{"compound": "P4/nmm LiOH(001) on Pm-3m TlBr(110)", "method": "ML-r2SCAN+rVV10 with HSE06 band edges", "valence band offset (LiOH relative to TlBr) [eV]": -1.26}
{"compound": "RbHoSe2(0001) on top of As2O5(100)", "method": "ML-r2SCAN+rVV10 with HSE06 band edges", "remark": "4f levels left out", "valence band offset (RbHoSe2 relative to As2O5) [eV]": 3.30}
{"compound": "InGaO3(11-20) on top of CuRhO2(01-12)", "method": "ML-r2SCAN+rVV10 with HSE06 band edges", "valence band offset (InGaO3 relative to CuRhO2) [eV]": -1.79}
{"compound": "I41/amd LuVO4(100) on F-43m CdS(110)", "method": "ML-r2SCAN+rVV10 with HSE06 band edges", "valence band offset (LuVO4 relative to CdS) [eV]": -2.25}
{"compound": "Cu3NbS4(110) on top of BaBiO3(111)", "method": "ML-r2SCAN+rVV10 with HSE06 band edges", "valence band offset (Cu3NbS4 relative to BaBiO3) [eV]": -0.25}
{"compound": "LuNbO4(110) on top of Sr2GeSe4(100)", "method": "ML-r2SCAN+rVV10 with HSE06 band edges", "valence band offset (LuNbO4 relative to Sr2GeSe4) [eV]": -1.49}
{"compound": "SiGe(110) on top of ZnV2O6(001)", "method": "ML-r2SCAN+rVV10 with HSE06 band edges", "valence band offset (SiGe relative to ZnV2O6) [eV]": 2.85}
{"compound": "F-43m BP(110) on Pnnm RuAs2(010)", "method": "ML-r2SCAN+rVV10 with HSE06 band edges", "valence band offset (BP relative to RuAs2) [eV]": 0.28}
{"compound": "KHgF3(100) on top of AlInN2(010) [wurtzite (10-10)], fit 3", "method": "ML-r2SCAN+rVV10 with HSE06 band edges", "valence band offset (KHgF3 relative to AlInN2) [eV]": -1.01}
{"compound": "hexagonal Si3N4(10-10) on top of Mg2Si(111)", "method": "ML-r2SCAN+rVV10 with HSE06 band edges", "valence band offset (Si3N4 relative to Mg2Si) [eV]": -2.28}
{"compound": "SiGe(110) on top of GaP(110)", "method": "ML-r2SCAN+rVV10 with HSE06 band edges", "valence band offset (SiGe relative to GaP) [eV]": 0.81}
{"compound": "LiTaO3(11-20) on top of Sr2SnS4(100)", "method": "ML-r2SCAN+rVV10 with HSE06 band edges", "valence band offset (LiTaO3 relative to Sr2SnS4) [eV]": -1.82}
{"compound": "Cmce LaOS(110) on Pnma MoO3(100)", "method": "ML-r2SCAN+rVV10 with HSE06 band edges", "valence band offset (LaOS relative to MoO3) [eV]": 2.90}
{"compound": "GaAs(110) on top of Gd3GaO6(110)", "method": "ML-r2SCAN+rVV10 with HSE06 band edges", "remark": "4f levels left out", "valence band offset (GaAs relative to Gd3GaO6) [eV]": 2.73}
{"compound": "La2O2Te(101) on top of polar orthorhombic ZrO2(110), fit 2", "method": "ML-r2SCAN+rVV10 with HSE06 band edges", "valence band offset (La2O2Te relative to ZrO2) [eV]": 2.79}
{"compound": "hexagonal BN(0001) on top of SiS2(110)", "method": "ML-r2SCAN+rVV10 with HSE06 band edges", "valence band offset (BN relative to SiS2) [eV]": 0.28}
{"compound": "tetragonal GeO2(100) on top of SrO(100)", "method": "ML-r2SCAN+rVV10 with HSE06 band edges", "valence band offset (GeO2 relative to SrO) [eV]": -3.10}
{"compound": "BaMg2As2(0001) on top of tetragonal GeO2(100)", "method": "ML-r2SCAN+rVV10 with HSE06 band edges", "valence band offset (BaMg2As2 relative to GeO2) [eV]": 3.70}
{"compound": "Pnnm CaCl2(100) on R-3m KLaO2(0001)", "method": "ML-r2SCAN+rVV10 with HSE06 band edges", "valence band offset (CaCl2 relative to KLaO2) [eV]": -5.60}
{"compound": "I4/mmm Ca4Sb2O(001) on P21/c La2SiO5(100)", "method": "ML-r2SCAN+rVV10 with HSE06 band edges", "valence band offset (Ca4Sb2O relative to La2SiO5) [eV]": 3.97}
{"compound": "cubic ZnS(110) on top of Ba3P2O8(0001)", "method": "ML-r2SCAN+rVV10 with HSE06 band edges", "valence band offset (ZnS relative to Ba3P2O8) [eV]": -1.14}
{"compound": "CuAlTe2(001) on top of RbBr(110)", "method": "ML-r2SCAN+rVV10 with HSE06 band edges", "valence band offset (CuAlTe2 relative to RbBr) [eV]": 0.96}
{"compound": "Rb2TeCl6(110) on top of MnF2(110)", "method": "ML-r2SCAN+rVV10 with HSE06 band edges", "valence band offset (Rb2TeCl6 relative to MnF2) [eV]": -0.23}
{"compound": "BaWO4(001) on top of InP(110)", "method": "ML-r2SCAN+rVV10 with HSE06 band edges", "valence band offset (BaWO4 relative to InP) [eV]": -3.30}